Predictions of a model fitted to DFT (not calculations).

monoclinic Cs₄AgAsO₄ (space group P2₁/c) (carriers: holes) was studied in ML-HSE06 with spin-orbit coupling where it matters, averaged at 300 K, over all directions, where its average hole effective mass (HSE06) equals 2.73 m_0. Within ML-r²SCAN+rVV10, CsLiScBr5 (space group C2/c) is found to have a hole effective mass mh* of 3.14 m_0.